Estimated by a model fitted to DFT

surrogate HSE06 predicts that interstitial Cl next to interstitial F in diamond cubic Si has a binding energy (attraction positive) for Cl_i(+1) + F_i(+1) → Cl_i–F_i(+2) of 0.17 eV.
ML-HSE06 predicts that a tantalum atom occupying a hafnium site paired with a Ni_i interstitial in polar orthorhombic HfO2 (Pca21) (remark: shallow levels aren't counted) has a ε(+4/+3) − E_V of 0.84 eV.
ML-hybrid DFT (HSE06) gives Li in an interstitial position adjacent to vanadium in an interstitial position in cassiterite (SnO₂) an Eb for (Liᵢ-vanadiumᵢ) (q = +3) from Liᵢ (q = +1) + vanadiumᵢ (q = +2) (positive if bound) of -0.51 eV.
surrogate r2SCAN gives Ca interstitial in charge state +2 in GeO2 (P42/mnm) (rutile) a hopping barrier for long-range diffusion of 0.43 eV.
ML-r2SCAN gives C_O with a neighbouring V_O in the 0 charge state in Y3Al5O12 (garnet) an activation energy for migration of 1.87 eV.
ML-HSE06 gives the Br interstitial with charge -1 in Ge (diamond-cubic) a kinetic barrier to long-range diffusion of 1.21 eV.
estimated r2SCAN predicts that Cu_int in charge state +2 in zinc-blende ZnS has a migration enthalpy of 0.58 eV.
ML-HSE06 gives the first-neighbour pair formed by the Al_W substitutional defect and a vacant W site in bulk 2H-WSe2 (remark: shallow levels aren't counted) a transition level above valence band (-2/-3) of 0.9 eV.
ML-predicted r2SCAN predicts that interstitially diffusing Sr, q = +2 in GaAs (F-43m) (zinc-blende) has a long-range migration barrier of 1.53 eV.
surrogate HSE06 gives a complex of an Ag_Ga substitution and germanium replacing a gallium atom in β-Ga2O3 (remark: shallow levels aren't counted) a ε(0/-1) − E_V of 1.58 eV.
ML-predicted HSE06 predicts that the Zn_In-Cl_i pair in cubic In2O3 (remark: shallow levels aren't counted) has a +2/+1 charge-state transition energy above the VBM of 0.27 eV.
ML-predicted HSE06 gives the nearest-neighbour pair of the Be_Ti substitutional defect and C on the O sublattice in anatase TiO2 (I41/amd) a binding energy (positive if they attract) (Fermi level at the conduction band's bottom) of -0.34 eV.